Predictions of a model fitted to DFT for real and hypothetical materials:

KNaWS4 in P41212 by ML-r2SCAN+rVV10 shifted to the HSE06 gap -> index of refraction at 589 nm 2.53
ZrI4 (zirconium tetraiodide) in P2/c by ML-r2SCAN+rVV10 shifted to the HSE06 gap -> index of refraction at 589 nm 2.56